# Estimates from a network trained on simulations for possibly hypothetical materials

With ML-r2SCAN+rVV10 with HSE06 band edges, we obtain for F incorporated on the Se sublattice in BaAg₂GeSe₄ (I222, no. 23) (remark: further charges may be stable) an E(0/-) - E_VBM of 0.10 eV.